# Neural-network predictions for possibly hypothetical materials

With ML-DFT (r2SCAN), we obtain for Rh5GaSe [P4/mmm] an imaginary part of the interband dielectric function at 5 eV of 6.3.
With ML-DFT (r2SCAN), we obtain for V11CrB8 [P2/m] an elastic constant C33 of 534 GPa.
Calculations on Ti4TaMn5 [P-3m1] with ML-DFT (r2SCAN) yield a spin wave (SW) bandwidth WSW of 464 meV.
With ML-r2SCAN+rVV10 with HSE06 band edges, we obtain for hexagonal CaIn2P2 (0001)/tetragonal SrTiN2 (001) a conduction band lineup (CaIn2P2 measured from SrTiN2) of 0.3 eV.
With ML-r2SCAN+U, we obtain for Nb2(AsO4)3 [P-1] a vibrational contribution to the free energy at 1000 K of -209 meV atom⁻¹.
With ML-DFT (r2SCAN), we obtain for Rh3Co2Pt3 [Immm] a spin-orbit-corrected formation energy per atom of -0.1 eV/atom.
With ML-DFT (r2SCAN), we obtain for SrHfNi4Zn2 [R-3m] a spectral width of the hyperbolic regime of 0.00 eV.
With ML-r2SCAN shifted to the HSE06 gap, we obtain for AgC4AsN4F2 [Pbcm] a direct absorption onset at α = 1 μm⁻¹ of 5.1 eV.